Surrogate-model predictions

1. θ-Al2O3, Re on Al moving with a neighbouring V_Al, q = -3: estimated r2SCAN migration barrier 2.86 eV
2. ZrO2 (P42/nmc), -4 state of the Ge_Zr–V_Zr complex, tetragonal: estimated r2SCAN diffusion barrier 2.88 eV
3. SiC (P63mc), Nb hopping via vacancies, 4H, on C's site, paired with a vacancy of C, charge 0: ML-predicted HSE06 activation energy for migration 5.17 eV